melt-quenched amorphous Al–B–C–N (55 at.% Al, 8 at.% B, 23 at.% C and 14 at.% N, density 2.835 g/cm³) by ML-r²SCAN+rVV10 (remark: a learned potential made the glass) -> ΔEf -0.2 eV per atom
a-In0.37Zn0.35Ga0.28O1.32 by ML-r²SCAN+rVV10 (remark: a learned potential made the glass) -> ΔEf -1.8 eV per atom
melt-quenched amorphous Ru–B–O–H (56 at.% Ru, 17 at.% B, 10 at.% O and 17 at.% H, density 2.503 g/cm³) by ML-r²SCAN+rVV10 (remark: a learned potential made the glass) -> ΔEf 0.0 eV per atom
melt-quenched amorphous Ag–Si–Te (37 at.% Ag, 8 at.% Si and 55 at.% Te) by ML-r²SCAN+rVV10 (remark: a learned potential made the glass) -> ΔEf 0.0 eV per atom
melt-quenched amorphous Zn–In–Sb–Te (25 at.% Zn, 13 at.% In, 24 at.% Sb and 38 at.% Te) by ML-r²SCAN+rVV10 (remark: a learned potential made the glass) -> ΔEf -0.2 eV per atom
a-Sc–B (67 at.% Sc and 33 at.% B, density 2.911 g/cm³) by ML-r²SCAN+rVV10 (remark: a learned potential made the glass) -> ΔEf 0.0 eV per atom
melt-quenched amorphous Si0.526C0.474:H (24 at.% H, density 2.045 g/cm³) by ML-r²SCAN+rVV10 (remark: a learned potential made the glass) -> ΔEf 0.2 eV per atom
amorphous As40Ge60 by ML-r²SCAN+rVV10 (remark: a learned potential made the glass) -> ΔEf 0.1 eV per atom
melt-quenched amorphous Al-B-Si-O-N (cation ratio Al:B:Si = 44:30:26, N/(N+O) = 0.36) by ML-r²SCAN+rVV10 (remark: a learned potential made the glass) -> ΔEf -2.2 eV per atom
melt-quenched amorphous TiNbOx (Ti:Nb = 59:41) by ML-r²SCAN+rVV10 (remark: a learned potential made the glass) -> ΔEf -3.1 eV per atom
amorphous Hf78Nb22 oxide by ML-r²SCAN+rVV10 (remark: a learned potential made the glass) -> ΔEf -3.5 eV per atom
melt-quenched amorphous gallium tin indium oxide (Ga0.43Sn0.36In0.21O1.68) by ML-r²SCAN+rVV10 (remark: a learned potential made the glass) -> ΔEf -1.9 eV per atom
melt-quenched amorphous TaBaSiZrOx (Ta:Ba:Si:Zr = 48:24:20:8) by ML-r²SCAN+rVV10 (remark: a learned potential made the glass) -> ΔEf -3.2 eV per atom
melt-quenched amorphous TiZrTaOx (Ti:Zr:Ta = 53:31:16) by ML-r²SCAN+rVV10 (remark: a learned potential made the glass) -> ΔEf -3.4 eV per atom
amorphous Al58Te33Hf9 oxide by ML-r²SCAN+rVV10 (remark: a learned potential made the glass) -> ΔEf -2.5 eV per atom
melt-quenched amorphous WBTiOx (W:B:Ti = 53:44:3) by ML-r²SCAN+rVV10 (remark: a learned potential made the glass) -> ΔEf -2.3 eV per atom
a-V–B–P–C (74 at.% V, 6 at.% B, 16 at.% P and 4 at.% C) by ML-r2SCAN (remark: a learned potential made the glass) -> ΔEf -0.3 eV per atom
amorphous As57Ge25Se18 by ML-r²SCAN+rVV10 (remark: a learned potential made the glass) -> ΔEf 0.0 eV per atom
melt-quenched amorphous ZnAlBiGaOx (Zn:Al:Bi:Ga = 35:27:19:19) by ML-r²SCAN+rVV10 (remark: a learned potential made the glass) -> ΔEf -2.1 eV per atom
melt-quenched amorphous Co–Te–Se–S (23 at.% Co, 1 at.% Te, 44 at.% Se and 32 at.% S) by ML-r²SCAN+rVV10 (remark: a learned potential made the glass) -> ΔEf -0.2 eV per atom
melt-quenched amorphous AlZrOx (Al:Zr = 86:14) by ML-r²SCAN+rVV10 (remark: a learned potential made the glass) -> ΔEf -3.3 eV per atom
melt-quenched amorphous MgLaOx (Mg:La = 62:38) by ML-r²SCAN+rVV10 (remark: a learned potential made the glass) -> ΔEf -3.2 eV per atom
a-Zr–Ni–Ti–P (66 at.% Zr, 15 at.% Ni, 10 at.% Ti and 9 at.% P) by ML-r2SCAN (remark: a learned potential made the glass) -> ΔEf -0.3 eV per atom
amorphous Ge34As20Te25Se21 by ML-r²SCAN+rVV10 (remark: a learned potential made the glass) -> ΔEf 0.0 eV per atom
melt-quenched amorphous As–Se–S (19 at.% As, 45 at.% Se and 36 at.% S) by ML-r²SCAN+rVV10 (remark: a learned potential made the glass) -> ΔEf 0.0 eV per atom
amorphous Sn44Ge27W22In7 oxide by ML-r²SCAN+rVV10 (remark: a learned potential made the glass) -> ΔEf -1.8 eV per atom
melt-quenched amorphous Ge–Sb–Te (10 at.% Ge, 53 at.% Sb and 37 at.% Te) by ML-r²SCAN+rVV10 (remark: a learned potential made the glass) -> ΔEf 0.1 eV per atom
melt-quenched amorphous LaHfOx (La:Hf = 81:19) by ML-r²SCAN+rVV10 (remark: a learned potential made the glass) -> ΔEf -3.7 eV per atom
melt-quenched amorphous SnSrOx (Sn:Sr = 63:37) by ML-r²SCAN+rVV10 (remark: a learned potential made the glass) -> ΔEf -2.2 eV per atom
amorphous Y3Sn97 by ML-r²SCAN+rVV10 (remark: a learned potential made the glass) -> ΔEf 0.1 eV per atom
amorphous Al39B32Si29 oxynitride with 5% N by ML-r²SCAN+rVV10 (remark: a learned potential made the glass) -> ΔEf -2.8 eV per atom
amorphous Ag31Ge14Te55 by ML-r²SCAN+rVV10 (remark: a learned potential made the glass) -> ΔEf 0.0 eV per atom